A fitted model's guesses for materials that may not exist (not calculations):

Calculations on the junction between InAs and In0.5625Al0.1875Ga0.25As0.8125Sb0.1875, pseudomorphic on GaAs0.1875Sb0.8125(001) with ML-HSE06 + spin-orbit coupling (remark: this method failed a lab check) yield a VBO (InAs relative to In0.5625Al0.1875Ga0.25As0.8125Sb0.1875) of -0.07 eV. Calculations on the junction between GaSb0.5As0.5 and In0.5Al0.0625Ga0.4375Sb, pseudomorphic on GaSb(001) with ML-HSE06 + spin-orbit coupling (remark: this method failed a lab check) yield a VBO (GaAs0.5Sb0.5 relative to In0.5Al0.0625Ga0.4375Sb) of -0.23 eV. With ML-HSE06 + spin-orbit coupling, we obtain for the junction between InP0.375As0.625 and Al0.6875Ga0.3125As0.5Sb0.5, pseudomorphic on InP(001) (remark: this method failed a lab check) a VBO (InAs0.625P0.375 relative to Al0.6875Ga0.3125As0.5Sb0.5) of -0.15 eV. Calculations on the junction between AlSb0.125P0.875 and Al0.75Ga0.25As0.0625P0.9375, pseudomorphic on Al0.5Ga0.5P(001) with ML-HSE06 + spin-orbit coupling (remark: this method failed a lab check) yield a VBO (AlP0.875Sb0.125 relative to Al0.75Ga0.25As0.0625P0.9375) of 0.43 eV. Calculations on the junction between Ga0.8125Al0.1875P and GaP0.8125As0.1875, pseudomorphic on Si0.1875Ge0.8125(001) with ML-HSE06 + spin-orbit coupling (remark: this method failed a lab check) yield a VBO (Al0.1875Ga0.8125P relative to GaAs0.1875P0.8125) of -0.18 eV. Calculations on In0.25Al0.5Ga0.25Sb/In0.625Ga0.375As0.75Sb0.25 on InAs(001) with ML-HSE06 + spin-orbit coupling (remark: this method failed a lab check) yield a VBO (In0.25Al0.5Ga0.25Sb relative to In0.625Ga0.375As0.75Sb0.25) of 0.25 eV. Calculations on the junction between Ga0.25In0.75As and Al0.1875In0.8125As, pseudomorphic on In0.25Al0.75As(001) with ML-HSE06 + spin-orbit coupling (remark: this method failed a lab check) yield a VBO (In0.75Ga0.25As relative to In0.8125Al0.1875As) of 0.08 eV. Calculations on the junction between Ge and Ge0.125Si0.875, pseudomorphic on Si0.75Ge0.25(001) with ML-HSE06 + spin-orbit coupling (remark: this method failed a lab check) yield a VBO (Ge relative to Si0.875Ge0.125) of 0.87 eV. With ML-HSE06 + spin-orbit coupling, we obtain for the junction between Ge and Zn0.3125Cd0.6875S0.75Se0.25, pseudomorphic on Ge(110) (remark: this method failed a lab check) a VBO (Ge relative to Zn0.3125Cd0.6875S0.75Se0.25) of 1.76 eV. Calculations on the junction between AlP and Ge0.21875Si0.78125, pseudomorphic on Si(001) with ML-HSE06 + spin-orbit coupling (remark: this method failed a lab check) yield a VBO (AlP relative to Si0.78125Ge0.21875) of -0.95 eV. With ML-HSE06 + spin-orbit coupling, we obtain for MgS/In0.25Ga0.75P on GaAs(001) (remark: this method failed a lab check) a VBO (MgS relative to In0.25Ga0.75P) of -2.09 eV. Calculations on the junction between Hg0.375Cd0.0625Mg0.5625S and AlSb0.625As0.375, pseudomorphic on InP(001) with ML-HSE06 + spin-orbit coupling (remark: this method failed a lab check) yield a VBO (Hg0.375Cd0.0625Mg0.5625S relative to AlAs0.375Sb0.625) of -1.62 eV. Calculations on Zn0.75Mg0.25Se/GaAs on GaAs(001) with ML-HSE06 + spin-orbit coupling (remark: this method failed a lab check) yield a VBO (Zn0.75Mg0.25Se relative to GaAs) of -1.11 eV. Calculations on In0.5Al0.125Ga0.375As/In0.1875Al0.1875Ga0.625As0.4375P0.5625 on GaAs(001) with ML-HSE06 + spin-orbit coupling (remark: this method failed a lab check) yield a VBO (In0.5Al0.125Ga0.375As relative to In0.1875Al0.1875Ga0.625As0.4375P0.5625) of 0.43 eV. With ML-HSE06 + spin-orbit coupling, we obtain for the junction between Ge0.03125Si0.96875 and Ge0.3125Si0.6875, pseudomorphic on Ge(001) (remark: this method failed a lab check) a VBO (Si0.96875Ge0.03125 relative to Si0.6875Ge0.3125) of -0.13 eV. Calculations on MgS0.5625Se0.4375/In0.375Al0.3125Ga0.3125As on InP(110) with ML-HSE06 + spin-orbit coupling (remark: this method failed a lab check) yield a VBO (MgS0.5625Se0.4375 relative to In0.375Al0.3125Ga0.3125As) of -1.95 eV. Calculations on the junction between Al0.5Ga0.5As0.25Sb0.75 and Ga0.375In0.625As, pseudomorphic on GaAs0.0625Sb0.9375(001) with ML-HSE06 + spin-orbit coupling (remark: this method failed a lab check) yield a VBO (Al0.5Ga0.5As0.25Sb0.75 relative to In0.625Ga0.375As) of 0.18 eV. Calculations on Al0.8125Ga0.1875As/In0.3125Ga0.6875As on GaAs(001) with ML-HSE06 + spin-orbit coupling (remark: this method failed a lab check) yield a VBO (Al0.8125Ga0.1875As relative to In0.3125Ga0.6875As) of -0.59 eV. Calculations on the junction between GaAs and Hg0.25Zn0.75S0.625Se0.375, pseudomorphic on GaAs(001) with ML-HSE06 + spin-orbit coupling (remark: this method failed a lab check) yield a VBO (GaAs relative to Hg0.25Zn0.75S0.625Se0.375) of 0.92 eV. With ML-HSE06 + spin-orbit coupling, we obtain for the junction between Hg0.1875Zn0.25Cd0.4375Mg0.125Te and Cd0.8125Zn0.1875Te, pseudomorphic on CdTe(001) (remark: this method failed a lab check) a VBO (Hg0.1875Zn0.25Cd0.4375Mg0.125Te relative to Zn0.1875Cd0.8125Te) of 0.05 eV. With ML-HSE06 + spin-orbit coupling, we obtain for the junction between Ga0.625In0.375As and Ge0.53125Si0.46875, pseudomorphic on Ge(110) (remark: this method failed a lab check) a VBO (In0.375Ga0.625As relative to Si0.46875Ge0.53125) of -0.04 eV. Calculations on In0.875Ga0.125As/Hg0.1875Mg0.8125Se on InP(001) with ML-HSE06 + spin-orbit coupling (remark: this method failed a lab check) yield a VBO (In0.875Ga0.125As relative to Hg0.1875Mg0.8125Se) of 1.35 eV. Calculations on Al0.6875Ga0.3125As0.5Sb0.5/Hg0.5Mg0.5Se on In0.3125Ga0.6875As0.9375P0.0625(001) with ML-HSE06 + spin-orbit coupling (remark: this method failed a lab check) yield a VBO (Al0.6875Ga0.3125As0.5Sb0.5 relative to Hg0.5Mg0.5Se) of 1.00 eV. With ML-HSE06 + spin-orbit coupling, we obtain for the junction between In0.9375Ga0.0625As0.25P0.75 and Al0.6875In0.3125As, pseudomorphic on GaSb(001) (remark: this method failed a lab check) a VBO (In0.9375Ga0.0625As0.25P0.75 relative to In0.3125Al0.6875As) of -0.04 eV. With ML-HSE06 + spin-orbit coupling, we obtain for the junction between In0.1875Ga0.8125As0.0625Sb0.9375 and Ga0.125Al0.875Sb, pseudomorphic on GaSb(001) (remark: this method failed a lab check) a VBO (In0.1875Ga0.8125As0.0625Sb0.9375 relative to Al0.875Ga0.125Sb) of 0.41 eV. With ML-HSE06 + spin-orbit coupling, we obtain for AlP0.25Sb0.75/In0.75Ga0.25As0.8125P0.1875 on Al0.9375Ga0.0625Sb(001) (remark: this method failed a lab check) a VBO (AlP0.25Sb0.75 relative to In0.75Ga0.25As0.8125P0.1875) of 0.03 eV. With ML-HSE06 + spin-orbit coupling, we obtain for In0.1875Al0.125Ga0.6875N/Al0.875Ga0.125N on GaN(0001) (remark: this method failed a lab check) a VBO (In0.1875Al0.125Ga0.6875N relative to Al0.875Ga0.125N) of 0.61 eV. Calculations on the junction between InP0.0625As0.9375 and In0.3125Al0.625Ga0.0625As, pseudomorphic on InP(001) with ML-HSE06 + spin-orbit coupling (remark: this method failed a lab check) yield a VBO (InAs0.9375P0.0625 relative to In0.3125Al0.625Ga0.0625As) of 0.37 eV. Calculations on the junction between GaAs and In0.3125Al0.6875As0.5P0.5, pseudomorphic on GaAs(001) with ML-HSE06 + spin-orbit coupling (remark: this method failed a lab check) yield a VBO (GaAs relative to In0.3125Al0.6875As0.5P0.5) of 0.55 eV. With ML-HSE06 + spin-orbit coupling, we obtain for the junction between Zn0.375Hg0.625S and Mg0.9375Hg0.0625S, pseudomorphic on GaAs(001) (remark: this method failed a lab check) a VBO (Hg0.625Zn0.375S relative to Hg0.0625Mg0.9375S) of 1.11 eV. Calculations on the junction between Zn0.0625Mg0.9375S0.4375Te0.5625 and Hg0.625Mg0.375Se0.5Te0.5, pseudomorphic on ZnTe(001) with ML-HSE06 + spin-orbit coupling (remark: this method failed a lab check) yield a VBO (Zn0.0625Mg0.9375S0.4375Te0.5625 relative to Hg0.625Mg0.375Se0.5Te0.5) of -0.62 eV. Calculations on In0.125Ga0.875Sb/InP on In0.9375Ga0.0625As(110) with ML-HSE06 + spin-orbit coupling (remark: this method failed a lab check) yield a VBO (In0.125Ga0.875Sb relative to InP) of 1.05 eV.